Surrogate-model predictions

| Formula | Functional | Remark | Ideal work of separation [J m-2] |
|---|---|---|---|
| V (111) [Im-3m] on an As2Te3 (001) [C2/m] substrate | ML-predicted r2SCAN+rVV10 | this method failed a lab check: work of separation | 3.89 |
| TaC (100) [Fm-3m] on a Ba3P4 (100) [Fdd2] substrate | ML-predicted r2SCAN+rVV10 | this method failed a lab check: work of separation | 0.96 |